ML-r2SCAN+rVV10 gives trigonal U$_6$Ga$_{10}$ReI in P-31m a minimum plasma energy ħω_p of 1.4 eV.
ML-DFT-r2SCAN gives monoclinic IrPtZn$_4$ in C2/m a minimum plasma energy ħω_p of 4.9 eV.
ML-DFT-r2SCAN gives orthorhombic YPd$_6$Au$_5$ in Cmmm a minimum plasma energy ħω_p of 4.2 eV.
ML-DFT-r2SCAN gives orthorhombic CrSi$_3$ in Fmmm a minimum plasma energy ħω_p of 1.8 eV.
ML-DFT-r2SCAN gives orthorhombic SrPd$_3$Si in Imma a minimum plasma energy ħω_p of 3.5 eV.
ML-DFT-r2SCAN gives orthorhombic PbSi$_5$ in Cmmm a minimum plasma energy ħω_p of 2.1 eV.
ML-DFT-r2SCAN predicts that Rh2Bi3 in P63/mmc has a minimum plasma energy ħω_p of 4.0 eV.
ML-DFT-r2SCAN predicts that tetragonal La$_5$Zn$_{10}$In$_2$Ga$_3$Mo$_5$ in P4/nmm has a minimum plasma energy ħω_p of 1.6 eV.